Estimated by a model fitted to DFT

compound, functional, remark, work of separation [J/m²]
copper (111) [Fm-3m] on a hafnium dodecaboride (111) [Fm-3m] substrate, estimated r2SCAN+rVV10, -, 4.2
vanadium monoboride (010) [Cmcm] on a barium zincate (01-12) [P3_121] substrate, estimated r2SCAN+rVV10, this method failed a lab check: work of separation, 2.4